ML estimates for materials that may not exist (not simulated directly)

KBiP₂S₇ in No. 14 | ML-r²SCAN+rVV10 | hole mass 3.5 m_e
SrHfS₃ in No. 167 | ML-DFT (r2SCAN) | mean electron effective mass 0.45 electron masses
amorphous Ba52Zr48 oxide | ML-DFT (r2SCAN) (remark: a learned potential made the glass) | static dielectric constant 17.2
Y3O3N in Pnma, (100) surface, from the bulk band edges | ML-DFT (r2SCAN) | ionization potential 4.20 eV
ScAl4Sb5 in Imm2, (110) surface | ML-r²SCAN+rVV10 | surface energy 0.71 J/m²
TbNiIrAs2 in P4/nmm | ML-DFT (r2SCAN) (remark: 4f levels left out) | estimated band gap 0.00 eV
Ca₂TiS₄ in No. 95, diffusion of interstitial Ca, ion charge: 2, path: the easiest | ML-r²SCAN on a learned potential's paths | migration barrier 0.40 eV
K₆AlZn₂Ga₃Si₈Sn₄ in No. 14, temperature: 300 | ML-DFT (r2SCAN) | mean lattice thermal conductivity with one isotope of each element at 300 K by the Boltzmann equation in r2SCAN 1.02 W/(m K)
V₅Si₃/ZnO(10-10) interface | ML-DFT (r2SCAN) | interface energy 1.49 J/m²
Rh(111)/Ga₂O₃(0001) (corundum type) | ML-r²SCAN+rVV10 (remark: this method failed a lab check) | work of separation 1.46 J/m²
CaAg/Si(001) interface | ML-DFT (r2SCAN) | interface energy -0.01 J/m²
GeO₂/InAlAs₂ | ML-r²SCAN with hybrid band edges (remark: a learned potential made the glass; this method failed a lab check) | electron barrier 0.68 eV
In₃AsTeSe₂ in No. 8 | ML-r²SCAN+rVV10 (remark: without LO-TO splitting) | highest zone-center phonon frequency 237 cm⁻¹
Ta₂Nb₅Mo in No. 139 | ML-DFT (r2SCAN) | estimated band gap 0.00 eV
KNaPtTe in No. 59 | ML-DFT (r2SCAN) | static dielectric constant 13.8
C2/c CaAl4O7(110) on P41212 SiO2(001) | ML-r²SCAN+rVV10 (remark: this method failed a lab check) | work of separation 2.85 J/m²
Ga₂PAs in No. 115, P self-interstitial | ML-hybrid DFT (HSE06) (remark: further charges may be stable) | transition level above valence band (0/-1) 0.98 eV
(1 1 0)-oriented Mg₃RhIn surface in No. 63 | ML-DFT-PBEsol | work function 3.59 eV
GaAs₀.₈₁₂₅Sb₀.₁₈₇₅–Si₀.₉₆₈₇₅Ge₀.₀₃₁₂₅ heterointerface, pseudomorphic on GaAs(001) | ML-HSE06 + spin-orbit coupling (remark: this method failed a lab check) | electron barrier from the first layer into the second -0.59 eV
a-SiTiAlOx (Si:Ti:Al = 58:21:21) | ML-r²SCAN+rVV10 (remark: a learned potential made the glass) | Young's modulus 74 GPa
Li₄FeCu₂Pd₆ in No. 216 | ML-DFT (r2SCAN) | plasma frequency 4.22 eV
Nb in No. 229, single magnesium impurity atom | ML-DFT (r2SCAN) | heat of solution from its element 0.73 eV
orthorhombic SrSnO₃(010) on top of orthorhombic Ag₂GeO₃(011) | ML-r²SCAN+rVV10 (remark: this method failed a lab check) | work of separation 1.67 J/m²
(1 3 0)-oriented VPO surface in No. 63 | ML-DFT (r2SCAN) | surface energy 0.50 J/m²
Eu₃YBiPtPbO₇ in No. 1 | ML-DFT (r2SCAN) (remark: without LO-TO splitting) | highest zone-center phonon frequency 559 cm⁻¹
Sn₃O₄ in No. 14, Cl-for-O substitution | ML-hybrid DFT (HSE06) (remark: further charges may be stable) | transition level above valence band (+1/0) 2.22 eV
Ca₅Ge₁₀Ir₂Pd₅Rh₃ in No. 25 | ML-DFT (r2SCAN) | plasma frequency 3.57 eV
cubic LaCd(110)/monoclinic MgWO₄(010) contact | ML-r²SCAN+rVV10 with HSE06 band edges (remark: this method failed a lab check) | electron barrier 0.34 eV
C in No. 194, single zirconium impurity atom | ML-r²SCAN+rVV10 | heat of solution from its element 5.09 eV
Ru3PtAl4 in Pmmm | ML-DFT (r2SCAN) | estimated band gap 0.00 eV
YH2 on SiGe(001) | ML-DFT (r2SCAN) | interface energy 0.16 J/m²
tetragonal Pt₃Ge(101)/monoclinic ScTaO₄(010) contact | ML-r²SCAN+rVV10 with HSE06 band edges (remark: this method failed a lab check) | electron barrier 2.18 eV